Calculated results with some random noise added

| crystal | symmetry | case | functional | remark | result |
|---|---|---|---|---|---|
| quartz (SiO2) | P3221 | single F atom replacing O and a single F atom replacing O on neighbouring sites | approximate HSE06 | - | complex binding energy for total charge -2 -0.75 eV |
| wurtzite GaN | - | Fe-on-Ga substitution as a nearest neighbour of N at an interstitial site | approximate HSE06 | - | binding energy for Fe_Ga(0) + N_i(-1) → Fe_Ga–N_i(-1) 1.56 eV |
| ferroelectric orthorhombic HfO2 | - | 1NN complex of Sc occupying one Hf site with substitutional F on the O site | approximate HSE06 | - | charge-neutral pair binding energy 5.84 eV |
| alpha-Al2O3 | R-3c | nearest-neighbor pair of an O vacancy and a vacancy on the Al site | approximate HSE06 | the host may rearrange around v_Al–v_O(+2); v_Al can rearrange into a lower defect | charge-conserving binding energy for v_Al(0) + v_O(+2) → v_Al–v_O(+2) 1.84 eV |
| silicon | - | Te_Si-V_Si pair | approximate HSE06 | - | complex binding energy for total charge +1 2.31 eV |
| cubic diamond (C) | - | complex of an aluminum atom occupying a carbon site and beryllium replacing a carbon atom | approximate HSE06 | - | binding energy (positive if they attract) (Al_C(0) + Be_C(0) → Al_C–Be_C(0)) 4.48 eV |
| 4H-SiC | - | Al_Si-Mg_Si complex | approximate HSE06 | - | binding energy of the complex formed via Al_Si(-1) + Mg_Si(-1) → Al_Si–Mg_Si(-2) 0.54 eV |
| rhombohedral LaAlO3 | R-3c | 1NN complex of one Mg atom in place of a host Al atom with a single N atom replacing O | approximate HSE06 | - | pair binding energy for a Fermi level at the valence band's top 1 eV |